Estimates, from a fitted model

Columns: ML-estimated dielectric constant; ML-estimated melting temperature [kelvin]; ML-estimated band-gap energy [eV]; ML-estimated room-temperature thermal conductivity [W/(m K)]
Ca5Ta2Nb2O15: 34 2128 4.01 1.45
LiNaO: 9 1261 4.94 6.3
auric iodide: 8 504 1.00 0.71
K2Mg3H4F12: 5.5 786 10.73 2.42
Pr2CuTe4: 20 1440 0.65 1.21
Rb2ZrO3: 11 1480 4.96 1.56
beryllium arsenide: 13 1766 1.33 16.2
TiSi4C3: 15 2084 1.36 44.0
NaZnAs3O9 [I-43d]: 7.7 1076 4.42 2.63
EuTiNbO6: 34 1968 3.50 2.88
Ba5B3ClO9: 10 1653 5.13 1.57
Te0.95S0.05: 41 653 0.42 1.32
Li3W0.05Te0.95HO4 [P21/m]: 7.9 923 4.31 1.58
CrWO3: 15 2076 1.45 10.0
Li2HClO [Pnma]: 6.0 724 7.11 2.52
Bi0.23Y0.77VO4 [I41/amd]: 16 1802 3.09 4.39